Estimates for ideal, clean interfaces

* cubic YPd₃ (100)/hexagonal Hf₃Al₃C₅ (0001): ML-predicted r2SCAN+rVV10 work of separation 4.16 J m⁻²
* orthorhombic potassium triselenide (110)/cubic silicon (111): ML-predicted r2SCAN+rVV10 work of separation 1.42 J m⁻²
* Fm-3m InTe(111) on Pnma MgB4(100): ML-predicted r2SCAN+rVV10 (remark: this method failed a lab check: work of separation) work of separation 0.79 J m⁻²
* cubic nickel monoaluminide (110)/orthorhombic RbO (001): ML-predicted r2SCAN+rVV10 (remark: this method failed a lab check: work of separation) work of separation 0.46 J m⁻²
* orthorhombic Cu₂SnTe₃ (010)/cubic indium arsenide (110): ML-predicted r2SCAN+rVV10 (remark: this method failed a lab check: work of separation) work of separation 1.02 J m⁻²
* lithium (110)/indium tantalate (−111): ML-predicted r2SCAN+rVV10 (remark: this method failed a lab check: a work of adhesion's change between two substrates) work of separation 2.51 J m⁻²
* trigonal tantalum hemicarbide (01-11)/cubic Ni₃Ge (100): ML-predicted r2SCAN+rVV10 work of separation 5.02 J m⁻²
* cubic hafnium oxide (111)/trigonal lanthanum oxysulfide (0001): ML-predicted r2SCAN+rVV10 work of separation 1.01 J m⁻²
* bcc lithium (100)/B1 potassium iodide (100): ML-predicted r2SCAN+rVV10 (remark: this method failed a lab check: work of separation) work of separation 0.25 J m⁻²
* hexagonal Ti₂GaC (0001)/tetragonal Ba₄As₂O (101): ML-predicted r2SCAN+rVV10 (remark: this method failed a lab check: work of separation) work of separation 1.54 J m⁻²
* RuAl(110) on Ta-ended TaN(0001) (ε-TaN structure): ML-predicted r2SCAN+rVV10 (remark: this method has passed no lab check, and failed one on pairs that react) work of separation 5.43 J m⁻²
* P63/mcm Y5Ge3(10-10) on Pbca ZnSb(010): ML-predicted r2SCAN+rVV10 (remark: this method failed a lab check: work of separation) work of separation 2.23 J m⁻²
* cubic copper(I) iodide (110)/cubic rubidium telluride (110): ML-predicted r2SCAN+rVV10 work of separation 0.46 J m⁻²
* tetragonal Zr₂Ni (101)/cubic YbHg (100): ML-predicted r2SCAN+rVV10 work of separation 2.61 J m⁻²
* cubic MgPd (100)/tetragonal zirconium trialuminide (001): ML-predicted r2SCAN+rVV10 work of separation 3.84 J m⁻²
* I41/amd Sn(101) on Imm2 Cu2GeTe3(010): ML-predicted r2SCAN+rVV10 work of separation 0.58 J m⁻²
* cubic ruthenium aluminide (110)/tetragonal Nb₂₁S₈ (110): ML-predicted r2SCAN+rVV10 work of separation 4.11 J m⁻²
* F-43m BeSe(110) on Fd-3m Lu2Sn2O7(110): ML-predicted r2SCAN+rVV10 work of separation 1.19 J m⁻²
* cubic sodium chloride (110)/trigonal praseodymium(III) oxide (0001): ML-predicted r2SCAN+rVV10 work of separation 0.53 J m⁻²
* ruthenium aluminide (110)/magnesium oxide (110): ML-predicted r2SCAN+rVV10 (remark: this method failed a lab check: a work of adhesion's change between two substrates) work of separation 2.2 J m⁻²
* hexagonal manganese bismuth (10-10)/chalcopyrite silver gallium telluride (110): ML-predicted r2SCAN+rVV10 (remark: this method failed a lab check: work of separation) work of separation 1.01 J m⁻²
* Fm-3m Cu(110) on P63/mmc VP(10-10): ML-predicted r2SCAN+rVV10 work of separation 2.49 J m⁻²
* WC-type zirconium monotelluride (10-10)/hexagonal hafnium diboride (0001): ML-predicted r2SCAN+rVV10 work of separation 2.63 J m⁻²
* osmium (0001)/Sc-terminated scandium diboride (0001): ML-predicted r2SCAN+rVV10 (remark: this method has passed no lab check, and failed one on pairs that react) work of separation 4.68 J m⁻²
* monoclinic hafnium tritelluride (001)/cubic rubidium calcium fluoride (100): ML-predicted r2SCAN+rVV10 (remark: this method failed a lab check: work of separation) work of separation 0.25 J m⁻²
* face-centered cubic silver (110)/cubic vanadium dihydride (110): ML-predicted r2SCAN+rVV10 work of separation 2.23 J m⁻²
* γ′-Cu₃Al (100)/cubic TiRu (110): ML-predicted r2SCAN+rVV10 work of separation 3.99 J m⁻²
* cubic MgAg (110)/pyrite-type copper disulfide (110): ML-predicted r2SCAN+rVV10 work of separation 1.91 J m⁻²
* hexagonal zinc (0001)/orthorhombic TcP₃ (100): ML-predicted r2SCAN+rVV10 (remark: this method failed a lab check: work of separation) work of separation 1.23 J m⁻²
* hcp erbium (0001)/cubic SrMg (111): ML-predicted r2SCAN+rVV10 work of separation 1.79 J m⁻²
* trigonal calcium magnesium nitride (0001)/rhombohedral Ca₂Pt₃O₈ (0001): ML-predicted r2SCAN+rVV10 work of separation 1.42 J m⁻²
* Pnma Sb2S3(100) on R-3m Bi2Te3(0001): ML-predicted r2SCAN+rVV10 work of separation 0.21 J m⁻²